CoSiZnZr [No. 12]; ML-r²SCAN; density 6.95 g/cm³